Machine-learning estimates, not calculations

We ran estimated r²SCAN+rVV10 on Pm-3m CoGa (110) on top of P4/mmm FeNi (100) and found that its work of separation is 3.7 J m⁻².